Surrogate-model predictions

* Cmcm Pd3S(001) on Fm-3m KF(100): ML-predicted r2SCAN+rVV10 (remark: this method failed a lab check: work of separation) work of separation 0.49 J/m²
* protactinium (101) on magnesium (10-10): ML-predicted r2SCAN+rVV10 work of separation 2.08 J/m²
* niobium diboride (10-11) on LaRh2 (110): ML-predicted r2SCAN+rVV10 work of separation 3.48 J/m²
* ZrMo2 (111) on SrCaSn (100): ML-predicted r2SCAN+rVV10 (remark: this method failed a lab check: work of separation) work of separation 1.92 J/m²